Machine-learning estimates for real and hypothetical materials (not first-principles results)

Ag₂InV₄ (Cmmm, No. 65) by ML-DFT (r2SCAN) -> estimated band gap 0.0 eV
Na3Co6Ag3Se16 (Fmmm) by ML-DFT (r2SCAN) -> estimated band gap 0.0 eV